At the ML-r²SCAN level, Ba₂NbTeWC₂ [Amm2] shows a visible light transmittance of a 10 nm film of 43.0 %.
According to ML-r²SCAN, Pt₈Rh₂Sn [C2/m] has a visible light transmittance of a 10 nm film of 16.4 %.